C10H14F6N2O4V2 in P-1 was studied in ML-r2SCAN+rVV10, where its cohesive energy E$_c$ equals 4.82 eV/atom.